Estimates, from a fitted model

For each compound: ML-estimated band gap [eV]; ML-estimated formation energy [eV/atom]; ML-estimated static dielectric constant; ML-estimated compression modulus [GPa]; ML-estimated total thermal conductivity [W/mK]
S3.9FeIn2Se0.1 (Fd-3m) is 1.44 -0.68 14.2 68 2.0
MnVSe2O8 (P21/c) is 2.13 -1.55 13.8 47.3 1.7
Ca3I2Na8O27P6 is 4.71 -2.47 7.9 58 1.4
Na2O6TeZr (R3) is 3.65 -2.31 22.0 130 3.6
Br2CaH6N2 is 5.32 -0.90 6.9 23.3 1.6
Mg7Re0.04Si2.96O12F2 is 7.05 -3.30 7.1 135 5.6
PbS0.2O0.8 is 1.69 -1.03 22.3 21.2 1.9
Nd(CsS)3 is 3.29 -1.74 9.5 21.2 0.61
CeK3S8As2 is 2.14 -1.08 9.3 20.1 0.9
Ba1.6895Cd0.0345H2.447F is 3.35 -1.61 11.0 32.2 2.0
EuO2Zn is 1.99 -2.54 15.7 112 3.3
B6Ba7CuMg3O20 is 2.96 -2.99 10.2 87 3.0
H4Pb3C4Br4O3.97N0.03 (Pbcn) is 3.66 -0.74 11.6 22.3 0.9
Mn2Cl is 1.95 -0.68 10.3 42.5 3.3
K0.2Na0.8HS is 4.09 -0.82 6.4 15.2 2.0
As2Cd4Cl3 is 1.91 -0.74 12.9 37.6 1.0
I6Rb2Se is 1.27 -0.72 9.6 13.6 0.46
ordered Ba0.5Sr0.5OsO3 is 0.10 -2.00 28.3 166 2.3
K1.26Rb0.74PdO2 is 2.01 -1.26 9.6 63 2.2
Cu0.98Ag0.02InSe2 is 1.01 -0.52 11.9 56 4.3
SrNd2Zr3O10 is 5.00 -3.77 26.0 158 1.6
CoBi(SO3)3 is 3.07 -1.37 11.3 41.5 1.6
PS2 is 3.14 -0.31 6.9 13.0 4.2
RbPb0.88Ge0.12Br3 is 2.37 -1.36 19.9 14.8 0.29
AsEuLiSe4 is 1.32 -1.05 15.3 32.0 1.0
Cu7IRuSe5 is 0.89 -0.23 13.0 66 0.8
B2Ca2Cl2O11Rb2 is 6.18 -1.80 6.7 37.1 1.4
Ca2TaAl2NO6 is 4.47 -3.07 12.1 117 2.1
Ag3As2GaO8 is 2.70 -1.22 9.9 76 1.1
CaIr0.41Pt0.59O3 is 0.57 -1.87 13.2 166 4.5
BNaSnTe4 is 1.07 -0.27 12.9 16.8 0.9
CsTlGeS4 is 2.56 -0.71 10.7 17.2 0.67